Estimated by a model fitted to DFT

Im-3m Fe(110) on I4/mmm Ba3In2O6(001) by surrogate r2SCAN+rVV10 (remark: this method failed a lab check: work of separation) => work of separation 1.1 J/m²
Pnma SrRuO3(100) on P63/mmc Nd(0001) by surrogate r2SCAN+rVV10 => work of separation 3.7 J/m²
cubic Sr₃SnO(100) deposited on hexagonal Zn(0001) by surrogate r2SCAN+rVV10 => work of separation 1.3 J/m²
fcc Th(100) deposited on cubic Ca₃BiN(110) by surrogate r2SCAN+rVV10 (remark: this method failed a lab check: work of separation) => work of separation 0.8 J/m²
P63/mmc C(0001) on P63/mmc Co(10-10) by surrogate r2SCAN+rVV10 => work of separation 0.5 J/m²
La(111) deposited on Ta-ended Ta₂AlC(0001) by surrogate r2SCAN+rVV10 (remark: this method has passed no lab check, and failed one on pairs that react) => work of separation 3.1 J/m²
orthorhombic V₂B₃(010) deposited on fcc Au(110) by surrogate r2SCAN+rVV10 => work of separation 3.8 J/m²
P6/mmm LaZn5(10-10) on P-3m1 SrZn2P2(0001) by surrogate r2SCAN+rVV10 (remark: this method failed a lab check: work of separation) => work of separation 1.7 J/m²
cubic Co₂MnGa(110) deposited on cubic PtSn₂(111) by surrogate r2SCAN+rVV10 => work of separation 2.1 J/m²
cubic ScPt₃(110) deposited on tetragonal TaAs(103) by surrogate r2SCAN+rVV10 => work of separation 3.2 J/m²
cubic OsSi(110) deposited on orthorhombic Ag₂SiO₃(001) by surrogate r2SCAN+rVV10 => work of separation 2.7 J/m²
cubic La(110) deposited on hexagonal Ru(101̄1) by surrogate r2SCAN+rVV10 => work of separation 3.7 J/m²
Pnma Ni2Si(001) on P-3m1 HfS2(0001) by surrogate r2SCAN+rVV10 (remark: this method failed a lab check: work of separation) => work of separation 0.9 J/m²
Pm-3m AuZn(110) on Cmcm YGe3(010) by surrogate r2SCAN+rVV10 => work of separation 2.4 J/m²
orthorhombic PtSi(100) deposited on β-Mo₂N(001) by surrogate r2SCAN+rVV10 => work of separation 3.2 J/m²
Fm-3m RbF(100) on Fm-3m ThO2(111) by surrogate r2SCAN+rVV10 => work of separation 0.4 J/m²